At the ML-HSE06 hybrid DFT level, phosphorus at the oxygen position ($\mathrm{P_{O}}$) in tetragonal BaSr$_{4}$Au$_{2}$O$_{8}$ (space group I4/mmm) (remark: further charges may be stable) shows a transition level above valence band (+1/0) of 1.68 eV.
According to ML-r2SCAN meta-GGA, the (12-32) facet of rhombohedral Pt$_{8}$Al (space group R-3) has a work function of 5.44 eV.